To the reader: each result here is what a machine-learned model estimates the named functional would give, not a calculation or measurement. Some random noise has been added.

Evaluating the association energy for neutral pair from neutral constituents (energy cost of separating the pair) for the complex formed by a chromium interstitial defect and lanthanum replacing boron in zinc-blende BN with ML-estimated HSE06 gives about 1.2 eV.
The ML-estimated r2SCAN value of the interface segregation energy (referenced to the dopant inside the semiconductor, negative if the best interface site attracts it) for the Zr0.9Al0.1O1.95/Si(100) interface with Sb at a site normally held by Si (remark: an idealized interface; a learned potential made the glass) is -0.6 eV.
With exchange and correlation described by ML-estimated r2SCAN, the work of separation after relaxation for Hf-ended SrHfO3(101) (orthorhombic perovskite structure) coated with Ni(111), with B at 0.61 monolayer coverage at the boundary (remark: not checked against measurements) is 1.5 J m⁻².
ML-estimated HSE06 puts the defect-defect binding energy for the nearest-neighbour configuration of the As-on-Se substitution and Ni occupying one W site in single-layer WSe2 (remark: all defects neutral) at 1.45 eV.
The ML-estimated HSE06 data give the attachment energy (one extra neutral interstitial joining a neutral cluster, positive if bound) for a single S4V defect in diamond cubic Si (Fd-3m) after capturing an extra Cu atom between lattice sites as about 0.9 eV.
Method: ML-estimated r2SCAN; property: energy of segregation (dopant at the optimal interface site minus dopant in the semiconductor); structure: interstitial Ru at the junction of Ta0.9Nb0.1O2.5 and Si(100) (remark: an idealized interface; a learned potential made the glass); value: 0.9 eV.
The ML-estimated HSE06 functional places the pair binding energy (> 0 is attractive) for neutral defects for the H_Se-Mg_W complex in 2H-tungsten(IV) selenide at about 1.3 eV.
ML-estimated r2SCAN+rVV10 | Sn(100) in contact with ZrSiO4(101) (zircon structure) across an interface containing B at 0.80 monolayer coverage (remark: this method failed a lab check: a work of adhesion's change between two substrates) | film-substrate work of separation (including relaxation, with the impurity remaining on the surface where it is more stable) | about 0.86 J m⁻²
Note that the ML-estimated HSE06 E_bind for neutral defects (isolated defects minus complex) for Pd on Si's site next to Sb on Si's site in zinc-blende SiGe (F-43m, an ordered alloy) is about 1.17 eV.
We report the ML-estimated r2SCAN relaxed separation work (lower of the values for leaving the impurity on the film or on the substrate) for the K(110)/MoC(10-11) (tungsten carbide structure) interface with N at 1.83 monolayer coverage (remark: not checked against measurements) as 1.5 J m⁻².
With exchange and correlation described by ML-estimated HSE06, the defect binding energy (pair and separate parts all uncharged, positive means bound) for a pair of adjacent defects in single-layer MoTe2 comprising Re at a site normally held by Te and substitutional Hf on the Te site is about 1.3 eV.
Modelling Zr at an interstitial site paired with Cl incorporated on the O sublattice in C-type scandia with ML-estimated HSE06, one finds that the binding energy Eb for neutral pair from neutral constituents (energy cost of separating the pair) is -1.2 eV.
At the ML-estimated r2SCAN+rVV10 level, the relaxed separation energy per unit area for Ni(001) on Ga2O3(010) (β-gallia structure) with 5.1 atoms/nm² of H trapped beneath the film (remark: this method failed a lab check: a work of adhesion's change between two substrates) is about 2.0 J m⁻².
Within ML-estimated HSE06, the binding energy (positive if they attract) (between neutral defects) for Ni on Ga's site next to Pt on Ga's site in zinc-blende GaAs (F-43m) comes to 0.25 eV.
ML-estimated r2SCAN | an interface between La2O3 and Si(100) containing one H atom in an interstitial position (remark: an idealized interface; a learned potential made the glass) | segregation energy (energy change on moving the dopant from inside the semiconductor to its most stable interface site) | -0.4 eV
Within the ML-estimated HSE06 approximation, the binding energy (positive if they attract) (between neutral defects) for a chromium–molybdenum defect pair (Cr_Ga–Mo_Ga) in GaP takes the value 0.4 eV.
The work of adhesion (energy per area to part the interface into relaxed surfaces, leaving the impurity where the energy is lower) that ML-estimated r2SCAN assigns to ZrO2(210) (polar orthorhombic hafnia structure) coated with Hf(0001), with 3.4e14 Cl atoms per square centimetre at the boundary (remark: not checked against measurements) is 1.01 J m⁻².
Method: ML-estimated r2SCAN; property: dopant segregation energy (best interface site relative to the semiconductor interior, negative if the interface is preferred); structure: an interstitial F atom where Er3Si5 (AlB2 type with ordered vacancies) meets Ge(100) (remark: an idealized interface); value: about -3.00 eV.
